Surrogate-model predictions

| Crystal | Method | Remark | Interfacial work of separation [J m⁻²] |
|---|---|---|---|
| cubic copper tantalum selenide (100) deposited on cubic germanium(100) | ML-estimated r2SCAN+rVV10 | - | 0.7 |
| perovskite calcium stannate (010) deposited on cubic ceria(110) | ML-estimated r2SCAN+rVV10 | - | 1.58 |
| C15 YPt₂(100) deposited on cubic strontium fluoride (110) | ML-estimated r2SCAN+rVV10 | this method failed a lab check: work of separation | 1.16 |
| orthorhombic cesium peroxide (011) deposited on fluorite calcium fluoride (110) | ML-estimated r2SCAN+rVV10 | - | 0.29 |